Surrogate-model predictions

estimated r2SCAN+rVV10 predicts that Sr₃GeO(100) deposited on K₂SnCl₆(110) has a W_sep of 1.4 J/m2.
estimated r2SCAN+rVV10 predicts that Pnma NiGe(001) on Fm-3m Th(110) has a W_sep of 3 J/m2.
estimated r2SCAN+rVV10 predicts that RbDyO₂(101̄1) deposited on Bi₂SiO₅(110) has a W_sep of 1 J/m2.
estimated r2SCAN+rVV10 predicts that Ir(110) deposited on TlInSe₂(100) (remark: this method failed a lab check: work of separation) has a W_sep of 1.8 J/m2.
estimated r2SCAN+rVV10 predicts that Fm-3m Al(111) on Pnma PdSi(011) has a W_sep of 1.9 J/m2.
estimated r2SCAN+rVV10 gives Ni₃P(101) deposited on InF₃(0001) (remark: this method failed a lab check: work of separation) a W_sep of 0.9 J/m2.
estimated r2SCAN+rVV10 predicts that ScRh₃(100) deposited on LaPt₂(100) has a W_sep of 3.8 J/m2.
estimated r2SCAN+rVV10 gives Ru(0001) deposited on K₂PtCl₄(201) (remark: this method failed a lab check: work of separation) a W_sep of 0.6 J/m2.
estimated r2SCAN+rVV10 predicts that YPtSb(100) deposited on LuN(100) has a W_sep of 1.2 J/m2.
estimated r2SCAN+rVV10 predicts that PbClF(001) deposited on Te(101̄0) has a W_sep of 0.2 J/m2.
estimated r2SCAN+rVV10 gives ReB₂(101̄0) (rhenium diboride structure) with a Cu(001) overlayer (remark: this method has passed no lab check, and failed one on pairs that react) a W_sep of 4 J/m2.
estimated r2SCAN+rVV10 gives Pm-3m Ni3Ge(111) on R-3c CaCO3(0001) (remark: this method failed a lab check: work of separation) a W_sep of 0.7 J/m2.
estimated r2SCAN+rVV10 predicts that Hf₅Al₃N(101̄0) deposited on ScPt(110) has a W_sep of 3.3 J/m2.
estimated r2SCAN+rVV10 gives Y₂MoO₆(010) deposited on BaSb₂O₆(101̄1) a W_sep of 1.5 J/m2.
estimated r2SCAN+rVV10 predicts that P4/nmm LaSF(001) on Pm-3m BaZrO3(100) has a W_sep of 1.1 J/m2.
estimated r2SCAN+rVV10 predicts that KI(100) deposited on SnO₂(100) has a W_sep of 0.4 J/m2.
estimated r2SCAN+rVV10 predicts that Mo₃B₂(110) deposited on Y₅Si₃(101̄0) has a W_sep of 4.3 J/m2.
estimated r2SCAN+rVV10 gives C2/m TaTe2(20-1) on Ama2 Sr2SnS4(010) (remark: this method failed a lab check: work of separation) a W_sep of 0.4 J/m2.
estimated r2SCAN+rVV10 gives W(110) on SiO2(001) (α-cristobalite structure) (remark: this method failed a lab check: a work of adhesion's change between two substrates) a W_sep of 2.2 J/m2.
estimated r2SCAN+rVV10 gives V₂AlC(101̄0) deposited on WSi₂(101) a W_sep of 2.2 J/m2.
estimated r2SCAN+rVV10 gives Fm-3m CoSi2(111) on Im-3m V(110) a W_sep of 4.5 J/m2.
estimated r2SCAN+rVV10 gives PrH₂(110) deposited on TiAl(110) a W_sep of 1.6 J/m2.
estimated r2SCAN+rVV10 gives Co₂MnGe(110) deposited on Sn(101) a W_sep of 2.3 J/m2.
estimated r2SCAN+rVV10 predicts that Cu(111) deposited on Ti₃SiC₂(0001) has a W_sep of 4.2 J/m2.